Neural-network predictions for possibly hypothetical materials:

## ThSc6GeBiSb3Se3 (C2/m, #12)
ML-r2SCAN meta-GGA results
average interband contribution to Im(ε) in the 800–2500 nm range: 9.6

## NdCuIn (P6_3/mmc, #194)
ML-r2SCAN meta-GGA results
average interband contribution to Im(ε) in the 800–2500 nm range: 29.1

## As2Al3Ga4Ge (P-4m2, #115)
ML-r2SCAN meta-GGA results
average interband contribution to Im(ε) in the 800–2500 nm range: 28.9

## SrCuPt2Al4 (Amm2)
ML-r2SCAN meta-GGA results
average interband contribution to Im(ε) in the 800–2500 nm range: 36.8